Learned estimates of DFT results for known or invented materials

Compound & Theory & Remark & Barrier height Φ_Bn [eV] \\
\hline
ML BiOBr on a CoSi2(110) electrode & ML-r2SCAN+rVV10 with HSE06 band edges & this method failed a lab check & -0.16 \\
ML WSe2 on a CoSi2(110) electrode & ML-r2SCAN+rVV10 with HSE06 band edges & this method failed a lab check & 0.86 \\
ML α-In2Se3 (octahedral In down) on a TaN(100) electrode & ML-r2SCAN+rVV10 with HSE06 band edges & this method failed a lab check & -0.29 \\
ML WS2 on a Ni(100) electrode & ML-r2SCAN+rVV10 with HSE06 band edges & this method failed a lab check & 0.86 \\
monolayer ZrNCl on TaN(100) & ML-r2SCAN+rVV10 with HSE06 band edges & this method failed a lab check & -0.20 \\
ML ZrSe3 on a TiTe2 electrode & ML-r2SCAN+rVV10 with HSE06 band edges & this method failed a lab check & 0.46 \\
monolayer MoSe2 on In(101) & ML-r2SCAN+rVV10 with HSE06 band edges & this method failed a lab check & 0.41 \\
ML MoSi2N4 on a RuO2(110) electrode & ML-r2SCAN+rVV10 with HSE06 band edges & this method failed a lab check & 1.49 \\
ML BiOI on a WSi2(110) electrode & ML-r2SCAN+rVV10 with HSE06 band edges & this method failed a lab check & -0.58 \\
ML TiS3 on a Pt3Sn(111) electrode & ML-r2SCAN+rVV10 with HSE06 band edges & this method failed a lab check & 0.21 \\
monolayer BiOCl on Ti3C2Cl2 & ML-r2SCAN+rVV10 with HSE06 band edges & this method failed a lab check & -0.02 \\
monolayer WS2 on Ta(111) & ML-r2SCAN+rVV10 with HSE06 band edges & this method failed a lab check & 0.62 \\